Q: What does ML-hybrid DFT (HSE06) give for amorphous Si17.4Ta12Sr2.9O67.7 (remark: a learned potential made the glass)?
A: The predicted energy gap including band tails is 5.1 eV.

Task: estimate the ML-hybrid DFT (HSE06) result for amorphous As24Sb28Ge15Se33 (remark: a learned potential made the glass).
Answer: predicted gap without tail states 1.5 eV

Q: What does ML-r2SCAN+D3 give for amorphous germanium-silicon-tellurium (13 at.% Ge, 42 at.% Si and 45 at.% Te) (remark: a learned potential made the glass)?
A: The predicted gap without tail states is 1.2 eV.

Q: What does ML-DFT (r2SCAN) give for amorphous Si80La20 oxynitride with 28% N (remark: a learned potential made the glass)?
A: The predicted energy gap including band tails is 3.4 eV.

Q: What does ML-r2SCAN+D3 give for amorphous Sb15Si8Se77 (remark: a learned potential made the glass)?
A: The predicted gap without tail states is 1.3 eV.

Task: estimate the ML-hybrid DFT (HSE06) result for amorphous Al15Si13.4Mg11.1O60.5 (remark: a learned potential made the glass).
Answer: predicted energy gap including band tails 5.3 eV

Task: estimate the ML-hybrid DFT (HSE06) result for amorphous Si24.6Al14.4O41.5N19.5 (remark: a learned potential made the glass).
Answer: predicted energy gap including band tails 4.6 eV

Task: estimate the ML-DFT (r2SCAN) result for amorphous Si22La17.3O42.5N18.2 (remark: a learned potential made the glass).
Answer: predicted energy gap including band tails 3.3 eV

Q: What does ML-hybrid DFT (HSE06) give for amorphous Al17.3La13.5Si7.7O61.5 (remark: a learned potential made the glass)?
A: The predicted energy gap including band tails is 5.5 eV.

Task: estimate the ML-hybrid DFT (HSE06) result for amorphous Si19.4Ge18O38.2N24.4 (remark: a learned potential made the glass).
Answer: predicted energy gap including band tails 3.8 eV

Task: estimate the ML-hybrid DFT (HSE06) result for amorphous gallium-germanium-arsenic-tellurium-selenium (11 at.% Ga, 40 at.% Ge, 16 at.% As, 16 at.% Te and 17 at.% Se) (remark: a learned potential made the glass).
Answer: predicted gap without tail states 1.5 eV

Q: What does ML-hybrid DFT (HSE06) give for amorphous Si71Th29 oxide (remark: a learned potential made the glass)?
A: The predicted energy gap including band tails is 5.8 eV.